Ag₃InGa₂Se₆ (I4̄)
functional: ML-r²SCAN and r²SCAN+rVV10
electronic permittivity: 7.90

Ag₂ZnGeS₄ (Pmn2₁)
functional: ML-DFT (r2SCAN)
electronic permittivity: 6.31

BeNBr (R3̄m)
functional: ML-r²SCAN and r²SCAN+rVV10
electronic permittivity: 3.56

Cs₂Ba₂Fe₃BrO₇ (R3̄)
functional: ML-hybrid DFT (HSE06)
electronic permittivity: 3.53

Ti3(BO3)4 (R-3)
functional: ML-r²SCAN and r²SCAN+rVV10
electronic permittivity: 4.68

BiSc₂OF₇ (Imm2)
functional: ML-DFT (r2SCAN)
electronic permittivity: 2.77

SrSnBiCO6 (P1)
functional: ML-DFT (r2SCAN)
electronic permittivity: 4.55

Sr4BiIrO (I4mm)
functional: ML-HSE06, on the structure from r²SCAN
electronic permittivity in HSE06: 8.1